ML-r2SCAN predicts that AuLiF6 (R-3, #148) has an effective mass of holes of 5.1 m₀.
ML-r2SCAN+rVV10 gives the (001) surface of CePoCl (Pnma) (from the bulk band edges) an ionization potential of 4.86 eV.
ML-HSE06 + spin-orbit coupling gives the GaAs0.4375Sb0.5625–ZnSe0.4375Te0.5625 heterointerface grown on GaSb(001) (remark: this method failed a lab check) a valence band lineup (GaAs0.4375Sb0.5625 measured from ZnSe0.4375Te0.5625) of 0.73 eV.
ML-r2SCAN on a learned potential's paths predicts that Ni diffusion via vacancies in Ni2O (I4/mcm, #140) (path: the easiest) has an Em of 0.72 eV.
ML-HSE06 predicts that Ga2BeS4 (P-42m, #111) has an optical permittivity ε_opt of 5.36.
ML-r2SCAN with HSE06 band edges predicts that a Cl interstitial (Cl(i)) in BiK7S3O12 (Pna2_1, #33) (in the growth that favours it most) (remark: further charges may be stable) has an E_form (EF at midgap) of 1.22 eV.
ML-r2SCAN gives a dilute Cu dopant in Hf (P6_3/mmc, #194) a solution energy E_sol (elemental solute reference) of 0.66 eV.
ML-r2SCAN with HSE06 band edges gives Mg3La on Ga2AsP(001) (remark: this method failed a lab check) an electron Schottky barrier of 0.76 eV.
ML-r2SCAN gives TiCoBiSrO6 (P2/c, #13) an effective mass of holes of 4.6 m₀.
ML-r2SCAN+rVV10 gives Ge–Te–S glass (25 at.% Ge, 46 at.% Te and 29 at.% S) (remark: a learned potential made the glass) a Young's modulus (Y) of 18.9 GPa.
ML-r2SCAN+rVV10 predicts that HfSiZrOx glass (Hf:Si:Zr = 46:32:22) (remark: a learned potential made the glass) has a Young's modulus (Y) of 112 GPa.
ML-r2SCAN+rVV10 predicts that Cmc21 Al4CO4(010) on Fm-3m GeTe(111) (remark: this method failed a lab check) has a work of separation W_sep of 0.60 J/m2.
ML-r2SCAN predicts that K3Sr2USe6 (C2/m) has an optical permittivity ε_opt of 4.68.
ML-DD-RSH-CAM gives Mg at the Lu position (Mg(Lu)) in Lu2Ga4O9 (P-3c1, #165) (remark: further charges may be stable) a charge-state transition level (+1/0) referenced to the VBM of 1.25 eV.
ML-r2SCAN gives Fe–Si–B glass (53 at.% Fe, 16 at.% Si and 31 at.% B) (remark: a learned potential made the glass) a formation energy E_f of -0.03 eV/atom.
ML-r2SCAN with HSE06 band edges gives a S-site vacancy (V(S)) in TiAg2SiS4 (I-4, #82) (remark: further charges may be stable) a charge-state transition level (0/-1) referenced to the VBM of 1.38 eV.
ML-r2SCAN+rVV10 with HSE06 band edges gives an YGe(001) (Cmcm)/BN(0001) (P6_3/mmc) stack (remark: this method failed a lab check) an electron Schottky barrier of 1.31 eV.
ML-r2SCAN gives the (100) surface of SrCoOS (Cmcm) (from the bulk band edges) an ionization potential of 4.23 eV.
ML-HSE06 gives NbTiCuSe4 (I4/mcm, #140) an estimated bandgap energy of 0.00 eV.
ML-r2SCAN+rVV10 on a learned potential's paths gives Ag hopping between interstitial positions in GaZnAgS3 (C222_1, #20) (ion charge: 1, path: the easiest) an Em of 0.10 eV.
ML-HSE06 + spin-orbit coupling gives the In0.8125Ga0.1875As–ZnTe heterointerface grown on AlSb(001) (remark: this method failed a lab check) a conduction band lineup (ZnTe measured from In0.8125Ga0.1875As) of 1.55 eV.
ML-r2SCAN predicts that a (100) slab of Nb3Hf2Ge4 (P2_1/c, #14) has a fluorine adsorption energy calculated with the r²SCAN functional of -2.18 eV.
ML-r2SCAN+rVV10 with HSE06 band edges predicts that a LiGa(110) (Fd-3m)/Li2O(111) (Fm-3m) stack (remark: this method failed a lab check) has an electron Schottky barrier of 4.21 eV.
ML-r2SCAN predicts that Y0.73Hf0.14B0.13Ox glass (remark: a learned potential made the glass) has a static dielectric constant of 17.4.
ML-r2SCAN gives a neutral Pd vacancy in Pd5Si (Cm) (Pd-rich) an energy of formation of 0.91 eV.
ML-r2SCAN predicts that glassy Fe–Co–Bi–B (35 at.% Fe, 28 at.% Co, 21 at.% Bi and 16 at.% B) (remark: a learned potential made the glass) has a density (d) of 8.85 g/cm³.
ML-r2SCAN predicts that Si0.49Sr0.44Mg0.07Ox glass (remark: a learned potential made the glass) has an energy of formation of -3.14 eV/atom.
ML-r2SCAN predicts that a (0001) slab of Cu4NaS4 (P-3m1, #164) has a workfunction of 4.02 eV.
ML-RPBE predicts that a (010) slab of CoTa8 (C2/m, #12) has a HCOO adsorption energy (RPBE) of -2.81 eV.
ML-r2SCAN gives Ag3ScY2 (P4/mmm, #123) a bulk resistivity at room temperature of 24.5 uOhm cm.
ML-r2SCAN predicts that Si0.4Al0.36Sr0.16Mg0.08Ox glass (remark: a learned potential made the glass) has an energy of formation of -3.09 eV/atom.
ML-r2SCAN with HSE06 band edges predicts that an O-site vacancy (V(O)) in TiHfO4 (P2/c, #13) (in the growth that favours it most) (remark: further charges may be stable) has an E_form (EF at midgap) of -0.92 eV.